silver containing dissolved lanthanum at 600 kelvin / ML-r2SCAN meta-GGA / grain-boundary segregation free energy ΔG_seg: -0.9 eV
CdSe (F-43m, #216), evaluated at temperature T = 300 K / ML-r2SCAN+rVV10 / lattice thermal conductivity without isotope scattering: 7 W/(m·K)
hcp Mo, single titanium impurity atom / ML-r2SCAN meta-GGA / solution energy E_sol (elemental solute reference): -0.7 eV
As₂BaO₆ (P-31m, #162) / ML-r2SCAN meta-GGA / bulk modulus B: 120 GPa